# Values estimated by a neural network for known or invented materials (not simulated directly)

Calculations on SrS2O5 (#133) with ML-r²SCAN+U shifted to the HSE06 gap yield an ordinary refractive index at 589 nm of 1.7.
Calculations on RaMg2N2 (I4/mcm) with ML-r²SCAN shifted to the HSE06 gap yield an ordinary refractive index at 589 nm of 2.6.
With ML-r²SCAN shifted to the HSE06 gap, we obtain for BaCoOSe (#186) an ordinary refractive index at 589 nm of 2.4.
Calculations on Zn3FeTi4O12 (R3) with ML-r²SCAN shifted to the HSE06 gap yield an ordinary refractive index at 589 nm of 2.4.
With ML-r²SCAN shifted to the HSE06 gap with spin–orbit coupling, we obtain for K2Sn(NbO4)2 (#166) an ordinary refractive index at 589 nm of 1.8.
Calculations on V2NbO6 (#102) with ML-r²SCAN+U shifted to the HSE06 gap yield an ordinary refractive index at 589 nm of 2.7.
With ML-r²SCAN shifted to the HSE06 gap, we obtain for LiCeOSe (#129) an ordinary refractive index at 589 nm of 2.2.
With ML-r²SCAN+U shifted to the HSE06 gap, we obtain for Sr2MgMoO6 (I4/m) an ordinary refractive index at 589 nm of 2.2.
With ML-r²SCAN+rVV10 shifted to the HSE06 gap, we obtain for KCaAs (#129) an ordinary refractive index at 589 nm of 2.7.
Calculations on barium aluminosilicate (#93) with ML-r²SCAN shifted to the HSE06 gap yield an ordinary refractive index at 589 nm of 1.6.
Calculations on Zn3Cr10O18 (#146) with ML-r²SCAN+U shifted to the HSE06 gap yield an ordinary refractive index at 589 nm of 2.2.
With ML-r²SCAN shifted to the HSE06 gap, we obtain for Ca6N3ICl2 (#164) an ordinary refractive index at 589 nm of 2.2.
Calculations on Ti3Pt4Sb4 (#121) with ML-r²SCAN shifted to the HSE06 gap yield an ordinary refractive index at 589 nm of 5.7.
With ML-r²SCAN+rVV10 shifted to the HSE06 gap, we obtain for BiAcTe3 (R3m) an ordinary refractive index at 589 nm of 4.7.
Calculations on Mn2Zn4AgAsP10 (#160) with ML-r²SCAN shifted to the HSE06 gap yield an ordinary refractive index at 589 nm of 4.1.
Calculations on FeIO4 (#109) with ML-r²SCAN+U shifted to the HSE06 gap yield an ordinary refractive index at 589 nm of 2.5.
Calculations on ordered MgTe0.5S0.5 (#160) with ML-r²SCAN shifted to the HSE06 gap yield an ordinary refractive index at 589 nm of 2.2.
Calculations on Ba2Zn2P2O (#139) with ML-r²SCAN shifted to the HSE06 gap yield an ordinary refractive index at 589 nm of 3.2.
Calculations on KCaV3O9 (P-6c2) with ML-r²SCAN shifted to the HSE06 gap yield an ordinary refractive index at 589 nm of 1.9.
With ML-r²SCAN shifted to the HSE06 gap, we obtain for Ba2O3 (R-3c) an ordinary refractive index at 589 nm of 1.9.
Calculations on CaZnSeS (#156) with ML-r²SCAN+rVV10 shifted to the HSE06 gap yield an ordinary refractive index at 589 nm of 2.4.
Calculations on Li2NbI6 (#148) with ML-r²SCAN+rVV10 shifted to the HSE06 gap yield an ordinary refractive index at 589 nm of 2.7.
Calculations on LiBaPCl6 (#149) with ML-r²SCAN+rVV10 shifted to the HSE06 gap yield an ordinary refractive index at 589 nm of 2.0.
Calculations on Cs3Ca2PaO6 (#164) with ML-r²SCAN shifted to the HSE06 gap yield an ordinary refractive index at 589 nm of 1.9.